ML-r²SCAN with spin–orbit coupling gives monoclinic W6RuU2Lu15O48 in #3 a spin-splitting parameter α of the conduction band of 0.1126 eV Å.
ML-r²SCAN with spin–orbit coupling gives C$_8$H$_{18}$ClNO$_2$SZn in No. 2 a spin-splitting parameter α of the conduction band of 0.0000 eV Å.
ML-r²SCAN with spin–orbit coupling predicts that P24H52SeS3 in P-1 has a spin-splitting parameter α of the conduction band of 0.0000 eV Å.
ML-r²SCAN with spin–orbit coupling predicts that As14CrS24 in I4/m has a spin-splitting parameter α of the conduction band of 0.0000 eV Å.
ML-r²SCAN with spin–orbit coupling predicts that ZnTlCl$_2$F in No. 11 has a spin-splitting parameter α of the conduction band of 0.0000 eV Å.
ML-r²SCAN with spin–orbit coupling predicts that C$_{26}$H$_{22}$O$_{10}$ in No. 2 has a spin-splitting parameter α of the conduction band of 0.0000 eV Å.
ML-r²SCAN with spin–orbit coupling gives ZnNaKSiSe$_4$ in No. 125 a spin-splitting parameter α of the conduction band of 0.0000 eV Å.
ML-r²SCAN with spin–orbit coupling gives MgAs$_2$O$_4$ in No. 135 a spin-splitting parameter α of the conduction band of 0.0000 eV Å.